Neural-network predictions (not simulated directly)

Calculations on Cu2FeGeS4 (I-42m) with ML-r2SCAN meta-GGA (remark: without LO-TO splitting) yield a highest Γ-point phonon frequency of 364 1/cm.

With ML-HSE06 hybrid DFT, we obtain for O on Bi's site in SrMg5Bi4 (P-3m1) (remark: further charges may be stable) a (0/-) thermodynamic transition level above the valence band edge of 0.53 eV.

With ML-DD-RSH-CAM with spin-orbit coupling, we obtain for K6RbNaV8O24 (C2/c) an estimated energy gap of 6.93 eV.

Calculations on amorphous Al₂O₃-ZrO₂-SrO-Nb₂O₅ (26.2 mol% ZrO₂, 20 mol% SrO and 4.6 mol% Nb₂O₅, balance Al₂O₃) with ML-r2SCAN+rVV10 (remark: a learned potential made the glass) yield a Young's modulus of 118 GPa.

Calculations on Ca₂O₅Y₂ (No. 11) with ML-r2SCAN meta-GGA yield a me* of 0.77 m_0.

Calculations on amorphous Ta₄₃Ag₃₄Se₂₃ with ML-r2SCAN+rVV10 (remark: a learned potential made the glass) yield a dens. of 11.52 g/cm³.

With ML-r2SCAN with hybrid band edges, we obtain for amorphous Nb0.9Ge0.1O2.45 on monolayer MoS2 (remark: a learned potential made the glass; this method failed a lab check) an electron barrier height of 0.40 eV.

Calculations on a neutral O vacancy in Na9Sc21O40 (I-4) (O-rich) with ML-r2SCAN+U yield a defect formation energy of -0.13 eV.

Calculations on GaMoNbO₇ (No. 146) with ML-HSE06 hybrid DFT yield an estimated energy gap of 4.24 eV.

With ML-RPBE, we obtain for FeScTa₂ (01-15) (No. 166) a ΔE_O (RPBE) of -2.90 eV.

With ML-r2SCAN+rVV10, we obtain for amorphous Te₅₂Ge₂₀Se₁₆Sb₁₂ (remark: a learned potential made the glass) a dens. of 5.33 g/cm³.

With ML-r2SCAN+rVV10, we obtain for Br₆K₅Tl (No. 12) an estimated energy gap of 4.55 eV.

Calculations on Cu₃Ge₁₇Sr₃Y₈ (No. 194) with ML-r2SCAN meta-GGA yield an E_form of -0.73 eV atom⁻¹.

Calculations on BKS₂ (No. 161) with ML-r2SCAN meta-GGA (remark: without LO-TO splitting) yield a highest Γ-point phonon frequency of 967 1/cm.

Calculations on a Sr₃Ni gate on a-Al₂O₃ with ML-r2SCAN meta-GGA (remark: a learned potential made the glass) yield an unrelaxed work of separation of 2.30 J/m^2.

With ML-r2SCAN+rVV10, we obtain for Bi₁₈Gd₃Mg₁₆Zn₈ (No. 156) a ħω_p of 1.64 eV.